Compound & Theory & Remark & n-type barrier height [eV] \\
\hline
PtCoO2 on AlGaN2(10-10) & ML-r2SCAN with HSE06 band edges & this method failed a lab check & 2.4 \\